A fitted model's guesses for known or invented materials (not first-principles results).

When MnTa (Cmcm, No. 63) is calculated with ML-r²SCAN, the ε″ (interband, 0.5 eV) is 51.